Estimated by a model fitted to DFT

[ML-r²SCAN+rVV10] Sr3SnO(100) [Pm-3m] covered by SrMg(100) [Pm-3m]: work of separation = 1.27 J/m²
[ML-r²SCAN+rVV10] RuB2(110) [Pmmn] covered by Be(0001) [P63/mmc]: work of separation = 3.63 J/m²
[ML-r²SCAN+rVV10] RbYS2(10-11) [R-3m] covered by Li2CeP2(10-11) [P-3m1]: work of separation = 0.86 J/m²
[ML-r²SCAN+rVV10] Im-3m Nb(110) on Ibam Ti6Ge5(110): work of separation = 3.88 J/m²
[ML-r²SCAN+rVV10] Ge2As2Te5(0001) [P-3m1] covered by LaSeF(10-12) [P63/mmc]: work of separation = 0.43 J/m²
[ML-r²SCAN+rVV10] BiCuS2(001) [Pnma] covered by NdSe(100) [Fm-3m] (remark: this method failed a lab check: work of separation): work of separation = 1.38 J/m²
[ML-r²SCAN+rVV10] Pm-3m TiRu(111) on Fd-3m C(111) (remark: this method failed a lab check: work of separation): work of separation = 6.15 J/m²
[ML-r²SCAN+rVV10] PbSe(100) [Fm-3m] covered by Re(0001) [P63/mmc] (remark: this method failed a lab check: work of separation): work of separation = 1.75 J/m²
[ML-r²SCAN+rVV10] HgCdTe2(001) [P-4m2] [zincblende (100)] covered by LaOF(001) [P4/nmm]: work of separation = 0.31 J/m²
[ML-r²SCAN+rVV10] SrMg2N2(0001) [P-3m1] covered by HfIr3(111) [Pm-3m] (remark: this method failed a lab check: work of separation): work of separation = 1.87 J/m²
[ML-r²SCAN+rVV10] Pnma ZrPtGe(001) on P4/mmm MnPd(001): work of separation = 3.83 J/m²
[ML-r²SCAN+rVV10] BaMg2Bi2(0001) [P-3m1] covered by BaF2(110) [Fm-3m]: work of separation = 0.79 J/m²
[ML-r²SCAN+rVV10] IrO2(100) [P42/mnm] covered by Ir2P(110) [Fm-3m]: work of separation = 2.52 J/m²
[ML-r²SCAN+rVV10] AgInS2(110) [I-42d] covered by Fe3Al(110) [Fm-3m] (remark: this method failed a lab check: work of separation): work of separation = 2.26 J/m²
[ML-r²SCAN+rVV10] In(101) [I4/mmm] covered by PtSi(100) [Pnma]: work of separation = 1.91 J/m²
[ML-r²SCAN+rVV10] Cmcm Pd3Te2(110) on Fm-3m NdS(100): work of separation = 1.49 J/m²